ML-r2SCAN+rVV10 with HSE06 band edges gives titanium digermanide (010)/rubidium trisulfide (010) (remark: this method failed a lab check) a Φ_Bn of 0.87 eV. ML-r2SCAN+rVV10 with HSE06 band edges predicts that cobalt distannide (100)/strontium selenide (100) (remark: this method failed a lab check) has a Φ_Bn of 1.32 eV. ML-r2SCAN+rVV10 with HSE06 band edges predicts that yttrium monosilicide (111)/lanthanum oxyfluoride (100), lattice match 4 (remark: this method failed a lab check) has a Φ_Bn of 2.24 eV. ML-r2SCAN+rVV10 with HSE06 band edges gives P4/nmm ZrSiSe(001) on R-3m KLaO2(10-14) (remark: this method failed a lab check) a Φ_Bn of 4.19 eV.